Machine-learning estimates (not first-principles results):

| crystal | symmetry | theory | remark | estimated band gap [eV] |
|---|---|---|---|---|
| Cs4Ni4SnF14 | Cmce | ML-HSE06 | - | 4.72 |
| FrLiZnS2 | I-4m2 | ML-HSE06 | - | 3.49 |
| Cd3Au6Se4O8 | Cmme, #67 | ML-DD-r²SCANH with spin-orbit coupling | - | 1.87 |
| Bi2Sn2SeS4 | P-3m1, #164 | ML-HSE06+D3 | - | 0.57 |
| RbLiSrO2 | I-4m2 | ML-HSE06 | - | 3.98 |
| Ni2Pd6Zn | Fmmm, #69 | ML-HSE06 with spin-orbit coupling | - | 0.00 |
| Zr2S3 | C2/m | ML-HSE06 | - | 0.00 |
| Ba2ZnMoO6 | I4/m, #87 | ML-G0W0 with spin-orbit coupling | - | 3.83 |
| V7O8F8 | I-4, #82 | ML-HSE06 | - | 1.45 |
| Ce7H8IBr14 | P6_3/mmc, #194 | ML-HSE06 | - | 3.74 |
| K2LiZrGaI8Cl2 | Cc, #9 | ML-HSE06 | - | 2.63 |
| Ta10Co3Sb2P5 | R3, #146 | ML-HSE06 | - | 0.00 |
| CrSn2O4(NO4)2 | Pbcn, #60 | ML-HSE06 | - | 3.81 |
| Mg2Mn12NbFe3As12 | P-31m, #162 | ML-HSE06 | - | 0.00 |
| K2Ag2HfTe4 | C222, #21 | ML-HSE06 | - | 2.05 |
| ordered Mg0.125Zn0.875Se | C2, #5 | ML-G0W0 with spin-orbit coupling | - | 2.79 |
| Sm6AuH8 | Cmcm, #63 | ML-HSE06 | 4f levels left out | 0.00 |
| Mg2RuO4 | Pnma, #62 | ML-HSE06 | - | 1.93 |
| C5H5BrCuIN2 | P21/c | ML-HSE06 | - | 2.35 |
| BaPb2BrF5 | P4/nmm, #129 | ML-HSE06 | - | 4.53 |
| AuMnSnSe4 | Imma, #74 | ML-HSE06 | - | 0.00 |
| Be3WN4 | P-43m, #215 | ML-GW (G0W0@r²SCAN) | - | 4.77 |
| YWB4 | Pbam, #55 | ML-GW (G0W0@HSE06) | - | 0.40 |
| RbLiThS3 | Cmcm, #63 | ML-HSE06 | - | 3.78 |
| K4HgF6 | R-3c, #167 | ML-HSE06 | - | 5.10 |
| Li2SiS3 | Cc, #9 | ML-HSE06 | - | 4.09 |
| YHoSc2Te4S2 | Cm | ML-HSE06 | 4f levels left out | 1.04 |
| Mg8O | P4_2/mnm, #136 | ML-HSE06 | - | 0.00 |
| LaBi5IO8F | P2/m | ML-HSE06 | - | 2.05 |
| Tl2HoScS4 | P2/m, #10 | ML-HSE06 | 4f levels left out | 1.68 |
| EuV(PO4)2 | C2/m, #12 | ML-HSE06 | - | 1.11 |
| (CO2)(SO2F2) | P1, #1 | ML-HSE06 | - | 7.89 |